Predictions of a model fitted to DFT for real and hypothetical materials

We ran ML-r²SCAN on a neutral F vacancy defect in NiIrF<sub>6</sub> (space group R-3) (in the fluorine-rich limit) and found that its defect formation energy is 4.12 eV. When Ti<sub>3</sub>InN (111) on a CaZrO<sub>3</sub> (001) substrate is calculated with ML-r²SCAN+rVV10 with HSE06 band edges (remark: this method failed a lab check), the Schottky barrier height for electrons is 0.90 eV. When Sn(100) on LiCl(001) (rock salt structure) is calculated with ML-r²SCAN+rVV10 with HSE06 band edges, the Schottky barrier height for electrons is 4.02 eV. When Ca2EuSi2GeSe9 (space group P21/c) is calculated with ML-r²SCAN+rVV10, the bulk modulus K is 36.6 GPa. We ran ML-r²SCAN with HSE06 band edges on a substitutional Cl impurity at the O site in C<sub>9</sub>H<sub>10</sub>N<sub>3</sub>O<sub>9</sub>Sm (space group P-1) (remark: further charges may be stable; 4f levels left out) and found that its transition level ε(+/0) measured from the VBM is 2.61 eV. We ran ML-DD-RSH-CAM on a substitutional N impurity at the Se site in wurtzite-stannite copper zinc silicon selenide (remark: further charges may be stable) and found that its transition level ε(0/−) measured from the VBM is 0.95 eV. We ran ML-r²SCAN with HSE06's shift on amorphous Al69Cu20Sr11 oxide (remark: a learned potential made the glass; this method failed a lab check) and found that its estimated Tauc-plot optical bandgap is 4.29 eV. We ran ML-r²SCAN+rVV10 on the AcOCl (001)/As<sub>2</sub>Se<sub>3</sub> (010) interface (remark: this method failed a lab check) and found that its ideal work of separation (W<sub>sep</sub>) is 0.28 J/m^2. When the Rh (100)/1L-WSe<sub>2</sub> contact is calculated with ML-r²SCAN+rVV10 with HSE06 band edges (remark: this method failed a lab check), the Schottky barrier height for electrons is 0.96 eV. We ran ML-HSE06 on Hg<sub>2</sub>BeTe<sub>3</sub> (space group Cmc2<sub>1</sub>) and found that its estimated electronic band gap is 1.25 eV. When Mg and Hg on each other's sites in Hg4MgTe5 (space group P3m1) (charge: 0) is calculated with ML-r²SCAN+rVV10, the E<sub>f</sub> (close antisite pair) is -0.06 eV. We ran ML-r²SCAN on the (001) ordered InSb<sub>0.75</sub>P<sub>0.25</sub> surface (space group Pmm2) and found that its WF is 4.38 eV. We ran an ML model of a dielectric-dependent hybrid + spin-orbit coupling on SrZrO3/K0.5Ag0.5SbO3 on BaZr0.75Hf0.25O3(001) (remark: this method failed a lab check) and found that its VBM of SrZrO<sub>3</sub> relative to K<sub>0.5</sub>Ag<sub>0.5</sub>SbO<sub>3</sub> is -0.89 eV. We ran ML-r²SCAN on the (10-11) ZnTaO<sub>3</sub> surface (space group P-31m) and found that its surface energy per unit area is 0.49 J/m^2. We ran ML-r²SCAN+U on a neutral Mg vacancy in Ba2MgWO6 (space group Fm-3m) (Mg-rich) and found that its defect formation energy is 9.42 eV. We ran ML-HSE06 on C<sub>7</sub>H<sub>5</sub>Br<sub>2</sub>NS (space group P2<sub>1</sub>/c) and found that its high-frequency dielectric constant is 3.25.